Surrogate-model predictions

When Na on Hf's site next to Sr on Hf's site in monoclinic HfO2 (space group P21/c) is calculated with ML-HSE, the association energy (positive = bound) for Na(Hf)′′′ + Sr(Hf)′′ ⇌ (Na(Hf)–Sr(Hf))′′′′′ is -1.05 eV.